Formula	Symmetry	System	Method	Ionization energy [eV]
cadmium beryllium oxide Cd2BeO3	P6_3mc	(10-10)-oriented surface	ML-r2SCAN	5.58
C3H9N9O	P21	(011) surface	ML-r2SCAN	6.30
strontium titanium manganese oxide Sr3Ti10Mn2O25	P1	(110)-oriented surface	ML-r2SCAN+U	5.00
rubidium lithium telluride RbLiTe	P4/nmm	(001)-oriented surface	ML-r2SCAN+rVV10	2.86